Machine-learning estimates, not calculations

Ca(001) on C-ended Ti3AlC(001) (antiperovskite structure) by surrogate r²SCAN+rVV10 (remark: this method has passed no lab check, and failed one on pairs that react) → ideal work of separation (W_sep) 1.6 J/m²